Machine-learning estimates, not calculations

wurtzite GaN, vacancy of Ga next to interstitial Cu by surrogate HSE06 => pair binding energy at total charge -1 3.94 eV
α-SnO, complex of indium replacing a tin atom and magnesium at a tin site by surrogate HSE06 => binding energy of the -1 complex 0.08 eV
ZB GaAs, magnesium on the gallium site beside lithium substituting for gallium by ML-estimated HSE06 => binding energy (positive if they attract) (Li_Ga(-1) + Mg_Ga(-1) → Li_Ga–Mg_Ga(-2)) -0.13 eV
α-Al2O3, substitutional Se on the O site next to F at a site normally held by O by ML-HSE06 => binding energy (attraction positive) for F_O(-1) + Se_O(0) → F_O–Se_O(-1) 1.05 eV
monoclinic HfO2, Ba on Hf's site next to interstitial N by ML-HSE06 => association energy for Ba_Hf(0) + N_i(+3) → Ba_Hf–N_i(+3) 1.14 eV
wurtzite ZnO, P_O-Zr_Zn pair by ML-predicted HSE06 => binding energy (positive if they attract) (P_O(0) + Zr_Zn(+2) → P_O–Zr_Zn(+2)) 0.21 eV
diamond-cubic Ge, Au atom occupying a Ge site paired with an extra, interstitial Cr atom by ML-predicted HSE06 => equilibrium binding energy at mid-gap 1.37 eV
sinoite (Si2N2O), B on Si's site next to Sn on Si's site by surrogate HSE06 => energy lowering upon pairing, B_Si(-1) + Sn_Si(-2) → B_Si–Sn_Si(-3) -0.72 eV
zinc-blende GaSb in F-43m, Al on Ga's site next to C on Sb's site by surrogate HSE06 => binding energy of the pair in charge state -1 0.12 eV
h-BN in P63/mmc, C_N-Si_B complex by ML-HSE06 => binding energy at E_F = mid-gap 1.89 eV
4H-SiC, Na on Si's site next to a vacancy of Si by ML-estimated HSE06 => defect-pair binding energy for Na_Si(-3) + v_Si(-1) → Na_Si–v_Si(-4) -0.81 eV
zircon, ZrSiO4, Ge on Si's site next to Hf on Zr's site by ML-estimated HSE06 => energy released by the reaction Ge_Si(-2) + Hf_Zr(0) → Ge_Si–Hf_Zr(-2) 0.32 eV
zinc-blende ZnS, Ga_Zn-La_Zn pair by ML-HSE06 => neutral binding energy 1.03 eV
α-quartz SiO2 in P3221, complex of a carbon atom occupying a silicon site and yttrium replacing a silicon atom by estimated HSE06 => association energy for C_Si(0) + Y_Si(+1) → C_Si–Y_Si(+1) 1.72 eV
bixbyite Sc2O3, In on Sc's site next to interstitial H by ML-HSE06 => complex binding energy, In_Sc(0) + H_i(-1) → In_Sc–H_i(-1) 0.11 eV
rock-salt MgO, complex of Hf substituting for Mg and a H atom at an interstitial site by estimated HSE06 => binding energy (positive if they attract) (Hf_Mg(+2) + H_i(+1) → Hf_Mg–H_i(+3)) -0.85 eV
C in Fd-3m, extra Na atom between lattice sites directly beside a single S atom replacing C by ML-estimated HSE06 => binding energy (positive if they attract) (S_C(0) + Na_i(+1) → S_C–Na_i(+1)) 0.91 eV
zinc-blende CdTe, Se on Te's site next to Si on Te's site by estimated HSE06 => neutral binding energy 0.22 eV
c-Si, first-neighbour pair formed by the S_Si substitutional defect and a single Sc atom replacing Si by surrogate HSE06 => binding energy for all-neutral constituents 2.24 eV
wurtzite AlN in P63mc, Fe_Al-Li_Al complex by ML-predicted HSE06 => binding energy of the pair in charge state +1 0.42 eV
cuprite (Cu2O), Cu in place of one O atom next to In at a Cu site by ML-HSE06 => fixed-charge binding energy (q = 0) 1 eV
hafnon (HfSiO4), first-neighbour pair formed by the Mg_Si substitutional defect and the C interstitial by ML-HSE06 => neutral-state association energy 6.13 eV
beta-Si3N4 in P63/m, In on Si's site next to Na on Si's site by ML-estimated HSE06 => binding energy (positive if they attract) (between neutral defects) 0.92 eV
c-In2O3, Zr on In's site next to interstitial Cu by ML-HSE06 => complex binding energy, Zr_In(+1) + Cu_i(+2) → Zr_In–Cu_i(+3) -0.69 eV